Surrogate-model predictions

TiSi(001)/PrCuS2(001) | surrogate r2SCAN+rVV10 (remark: this method failed a lab check: work of separation) | interface separation energy 1.56 J m-2
Hf2Ge(211)/TiAl3(001) | surrogate r2SCAN+rVV10 | interface separation energy 3.33 J m-2